Estimates, from a fitted model

Table. ML-estimated shear modulus [GPa].
Ir2Cu4Al18La5Ca2 | 51
Ti2AlC0.6N0.4 | 121
Ga2Te3ZnSe | 23.1
BaGe2CuO6 | 32.0
orthorhombic Hf3B4 (Immm, #71) | 191
RbBr0.01Cl0.99 | 7.6
NiHoC | 64
Ba0.92Ni4Sb10.83Sn1.17 | 42.8